| Crystal | Symmetry | Theory | Index of refraction at 589 nm |
|---|---|---|---|
| C₁₆H₁₃N₃O₅ | P2₁, #4 | ML-r2SCAN+rVV10 shifted to the HSE06 gap | 1.93 |
| gold(I,III) chloride | P1̄, #2 | ML-r2SCAN+rVV10 shifted to the HSE06 gap | 2.68 |
| Pb₂₆H₃₀Cl₁₂O₈ | P1̄, #2 | ML-r2SCAN+rVV10 shifted to the HSE06 gap | 2.39 |
| AgSmBaTe₃ | P2₁/m, #11 | ML-r2SCAN+rVV10 shifted to the HSE06 gap | 3.17 |
| BiOS | Cmce | ML-r2SCAN shifted to the HSE06 gap | 3.29 |
| C₁₀H₁₇N₃PbS₂ | P1̄, #2 | ML-r2SCAN+rVV10 shifted to the HSE06 gap | 2.06 |
| CaBa₂Sb₂ | Ibam, #72 | ML-r2SCAN+rVV10 shifted to the HSE06 gap | 3.60 |
| Al₇₂O₇₁N₂₄Se | Cm, #8 | ML-r2SCAN shifted to the HSE06 gap | 1.82 |
| Na3PaO4 | Fmmm | ML-r2SCAN shifted to the HSE06 gap+SOC | 1.79 |
| Cs10U3Co2Te20Pb5 | P-1 | ML-r2SCAN+rVV10 shifted to the HSE06 gap | 2.98 |
| PbAg₂F₄ | Pbam, #55 | ML-r2SCAN shifted to the HSE06 gap | 1.88 |
| Sr₇H₅Cl₂O₂Tc | P2₁/m, #11 | ML-r2SCAN+rVV10 shifted to the HSE06 gap | 2.43 |
| Ca2TiO4 | P4322 | ML-r2SCAN shifted to the HSE06 gap | 1.99 |
| Bi₄CaSe₇ | Cm, #8 | ML-r2SCAN+rVV10 shifted to the HSE06 gap | 4.73 |
| K2SnUSe4 | P2/m | ML-r2SCAN+rVV10 shifted to the HSE06 gap | 2.81 |
| TmNa₃Sb₂Se₆ | C2/m, #12 | ML-r2SCAN+rVV10 shifted to the HSE06 gap | 3.75 |
| C₂₄H₂₄CuN₆O₁₄S₂ | P1̄, #2 | ML-r2SCAN+rVV10 shifted to the HSE06 gap | 1.81 |
| CdCs₆Cl₈ | Fm3̄m, #225 | ML-r2SCAN+rVV10 shifted to the HSE06 gap | 1.60 |
| Bi₄Te₅Se | Cm, #8 | ML-r2SCAN+rVV10 shifted to the HSE06 gap | 6.12 |
| CsSi₂O₅H | Pna2₁, #33 | ML-r2SCAN shifted to the HSE06 gap | 1.54 |
| Ba₂AuAl₂Si₃O₁₃H | P2₁/m, #11 | ML-r2SCAN+U shifted to the HSE06 gap | 1.77 |
| Cs₃CoC₆N₆ | P2₁/c, #14 | ML-r2SCAN shifted to the HSE06 gap | 1.61 |
| KPbScCl6 | P-31c | ML-r2SCAN shifted to the HSE06 gap+SOC | 1.83 |
| K4FeI6F | F-43m | ML-r2SCAN+U+rVV10 shifted to the HSE06 gap | 2.08 |